ML-r²SCAN predicts that the Pr<sub>2</sub>Pd<sub>3</sub>Ga (10-12) surface (P6<sub>3</sub>/mmc) has a work function of 2.87 eV. ML-r²SCAN predicts that the PtSbTi (110) surface (P2<sub>1</sub>3) has a work function of 4.50 eV. ML-r²SCAN+rVV10 with HSE06 band edges gives loellingite FeAs<sub>2</sub>(101) deposited on cubic PbS(100) a valence offset (film less substrate) of -0.08 eV. ML-r²SCAN+D3 predicts that amorphous Si13Sb5S70Te12 (remark: a learned potential made the glass) has a formation energy of -0.21 eV/atom. ML-r²SCAN+D3 gives a-Ge<sub>0.53</sub>Sb<sub>0.08</sub>Te<sub>0.39</sub> (remark: a learned potential made the glass) a formation energy of 0.06 eV/atom. ML-r²SCAN gives the FeZr (02-21) surface (R-3m) a work function of 3.58 eV. ML-r²SCAN+rVV10 with HSE06 band edges predicts that the orthorhombic Ir<sub>2</sub>Si(001)/hexagonal BeO(10-10) interface (remark: this method failed a lab check) has an electron barrier of 5.32 eV. ML-HSE06 gives Sr2Hf3O8 (Cmm2) a static dielectric constant of 17.6. ML-r²SCAN predicts that a-Al<sub>0.4</sub>Sr<sub>0.3</sub>Si<sub>0.21</sub>Y<sub>0.09</sub>O<sub>1.45</sub> (remark: a learned potential made the glass) has a static dielectric constant of 9.5. ML-r²SCAN+rVV10 gives a neutral Br-site vacancy (V<sub>Br</sub>) in magnesium dibromide (MgBr<sub>2</sub>) (I4<sub>1</sub>/acd) (Br-rich regime) a formation energy of 4.08 eV. ML-r²SCAN gives the Rb<sub>4</sub>Fe<sub>16</sub>GeTe<sub>19</sub> (20-1) surface (C2) a surface energy of 0.16 J/m². ML-r²SCAN predicts that Sr<sub>2</sub>Nb<sub>2</sub>O<sub>5</sub> (Ibam) has a shear modulus of 75 GPa. ML-r²SCAN gives KGd(SeO4)2 (P-3m1) a bulk modulus of 30.1 GPa. ML-r²SCAN+rVV10 with HSE06 band edges predicts that the cubic VH<sub>2</sub>(111)/cubic CaS(100) interface, coincidence cell 2 (remark: this method failed a lab check) has an electron barrier of 1.41 eV. ML-HSE06 + spin-orbit coupling gives the Al<sub>0.3125</sub>In<sub>0.6875</sub>Sb–Al<sub>0.1875</sub>In<sub>0.8125</sub>As heterointerface grown on InP(001) (remark: this method failed a lab check) an electron barrier from the first layer into the second of -0.61 eV. ML-r²SCAN predicts that BIT (Bi<sub>4</sub>Ti<sub>3</sub>O<sub>12</sub>) (P1) has a bulk modulus of 81 GPa. ML-r²SCAN+rVV10 predicts that KAu<sub>3</sub>GeS<sub>4</sub> (C2/c) has a mean electron effective mass of 0.44 electron masses. ML-r²SCAN predicts that a-Sr<sub>0.52</sub>Al<sub>0.31</sub>Si<sub>0.17</sub>O<sub>1.32</sub> (remark: a learned potential made the glass) has a formation energy of -3.18 eV/atom. ML-r²SCAN+rVV10 predicts that zinc silicon diarsenide (ZnSiAs<sub>2</sub>) (R3m) has a bulk modulus of 74 GPa. ML-r²SCAN predicts that LiZn2InS4 (Cm) has a formation energy of -1.03 eV per atom. ML-r²SCAN+rVV10 predicts that PbFCl-type BaHCl(001) on HgS(110) (Fm-3m) (remark: this method failed a lab check) has a work of separation of 0.38 J/m². ML-r²SCAN predicts that a-W<sub>0.5</sub>Hf<sub>0.08</sub>N<sub>0.42</sub> (remark: a learned potential made the glass) has a formation energy of -0.21 eV/atom. ML-r²SCAN predicts that the TaBeCN (110) surface (Cc) has a surface energy of 1.64 J/m². ML-HSE06 + spin-orbit coupling gives the AlP<sub>0.125</sub>As<sub>0.875</sub>–Ga<sub>0.375</sub>Al<sub>0.625</sub>As heterointerface grown on GaAs(001) (remark: this method failed a lab check) an electron barrier from the first layer into the second of 0.26 eV. ML-r²SCAN with HSE06's shift gives amorphous Te65Si35 oxide (remark: a learned potential made the glass; this method failed a lab check) an estimated Tauc gap of 3.70 eV. ML-r²SCAN+U predicts that Ca3Fe2RhO9 (P-3m1) has a formation energy of -2.10 eV per atom. ML-r²SCAN gives iridium in ruthenium at 450 K a free energy of segregation to grain boundaries of -0.17 eV. ML-r²SCAN+rVV10 predicts that PdPtTe4 (P2/m) has a shear modulus of 30.3 GPa. ML-r²SCAN predicts that Nb in Ni at 400 K has a free energy of segregation to grain boundaries of -0.62 eV. ML-r²SCAN+rVV10 gives SrCdBiI (R-3m) a shear modulus of 11.1 GPa. ML-HSE06 predicts that C on O's site in CaB4O7 (Pmn21) (remark: further charges may be stable) has a transition level above valence band (+1/0) of 2.25 eV. ML-r²SCAN gives amorphous Sc40Sb38Al18Y4 oxide (remark: a learned potential made the glass) an estimated gap with tail states of 3.34 eV.